Estimates from a network trained on simulations for real and hypothetical materials (not first-principles results):

When Co5In2P in I4/mcm, tetragonal is calculated with ML-r2SCAN+rVV10, the modulus of rigidity (G) is 61 GPa.

We ran ML-RPBE on a (101) slab of Pt2CuAl in I4/mmm, tetragonal and found that its Ead of O using RPBE is 0.61 eV.

We ran ML-r2SCAN with HSE06 band edges on N on C's site in C22F14 in C2/m (remark: further charges may be stable) and found that its E(0/+1) - E_VBM is 0.72 eV.

When Na4Pt6Ga7 in Im-3m, cubic is calculated with ML-DFT-r2SCAN, the heat of formation is -0.54 eV/atom.